ML estimates for materials that may not exist:

| formula | space group | method | predicted band gap [eV] |
|---|---|---|---|
| potassium sodium mercury arsenide K2Na2HgAs2 | No. 166 | ML-r²SCAN+rVV10 | 0.97 |
| NiPt5 | P-62m | ML-r2SCAN | 0.00 |
| cerium rhodium aluminum silicide Ce2Rh5AlSi2 | No. 127 | ML-r2SCAN | 0.00 |
| chromium silver tin chloride CrAgSnCl6 | No. 4 | ML-r²SCAN+rVV10 | 1.47 |
| Cs-Mn-Zn compound Cs2MnZn3 | No. 12 | ML-r²SCAN+rVV10 | 0.00 |
| scandium titanium oxide ScTiO2 | No. 123 | ML-r²SCAN+rVV10 | 0.00 |
| ordered HgTe0.5S0.5 | No. 115 | ML-r²SCAN+rVV10 | 0.00 |
| zirconium titanium vanadium hydride Zr3Ti4VH8 | No. 69 | ML-PBEsol | 0.00 |
| calcium titanium niobium oxide Ca2Ti3Nb4O18 | No. 14 | ML-r2SCAN | 3.06 |
| Ba2RhS | Amm2 | ML-r2SCAN | 0.00 |
| calcium gallium silicide Ca3Ga2Si3 | No. 63 | ML-r2SCAN | 0.00 |
| V-Mn-Sc compound V8MnSc2 | No. 12 | ML-r2SCAN | 0.00 |
| mercury zinc selenide HgZn2Se3 | No. 119 | ML-r²SCAN+rVV10 | 0.77 |
| Be3B7N7S3 | No. 147 | ML-r2SCAN | 3.03 |
| rubidium neptunium fluoride Rb4NpF10 | No. 87 | ML-r²SCAN+U | 0.86 |
| Cs4Li2Al3In3Te12 | No. 5 | ML-r²SCAN+rVV10 | 1.94 |